{"formula": "MgMnSe2", "sg": "P-4m2, #115", "xc": "ML-r2SCAN", "predicted band gap [eV]": 2.74}